Properties predicted by machine learning for real and hypothetical materials.

With ML-r²SCAN, we obtain for Y6In2SiS14 (P3, trigonal) a specific heat cv at 298 K of 0.419 J/(g K).
Calculations on YRuO4 (I41/a) with ML-r²SCAN yield a specific heat cv at 298 K of 0.447 J/(g K).
With ML-r²SCAN+rVV10, we obtain for Sr5OS4 (I4, tetragonal) a specific heat cv at 298 K of 0.401 J/(g K).
With ML-r²SCAN, we obtain for YAsO3 (C2/c, monoclinic) a specific heat cv at 298 K of 0.460 J/(g K).
With ML-r²SCAN, we obtain for BiAlMoO6 (P-31c, trigonal) a specific heat cv at 298 K of 0.393 J/(g K).
With ML-r²SCAN, we obtain for CaTcSn (F-43m, cubic) a specific heat cv at 298 K of 0.282 J/(g K).
Calculations on Cu3(BO3)2 (Pnnm) with ML-r²SCAN+U yield a specific heat cv at 298 K of 0.591 J/(g K).
With ML-r²SCAN, we obtain for Li2PdNb2O7 (Imma) a specific heat cv at 298 K of 0.540 J/(g K).
Calculations on K12B4W9S3O48 (Amm2, orthorhombic) with ML-r²SCAN yield a specific heat cv at 298 K of 0.441 J/(g K).
Calculations on TlPO4 (P21/c, monoclinic) with ML-r²SCAN yield a specific heat cv at 298 K of 0.343 J/(g K).
Calculations on Sr4CdMn2O9 (P1, triclinic) with ML-r²SCAN+U yield a specific heat cv at 298 K of 0.453 J/(g K).
With ML-r²SCAN, we obtain for Ag2MgGeO4 (Pc) a specific heat cv at 298 K of 0.424 J/(g K).
Calculations on CuAlCoTe4 (P3m1, trigonal) with ML-r²SCAN yield a specific heat cv at 298 K of 0.253 J/(g K).
Calculations on Cr3CoO6 (Fmmm, orthorhombic) with ML-r²SCAN+U yield a specific heat cv at 298 K of 0.574 J/(g K).
Calculations on Pd2Fe(PO4)3 (C2/c, monoclinic) with ML-r²SCAN+U yield a specific heat cv at 298 K of 0.539 J/(g K).
With ML-r²SCAN, we obtain for Zn3As2S8 (P-4n2, tetragonal) a specific heat cv at 298 K of 0.482 J/(g K).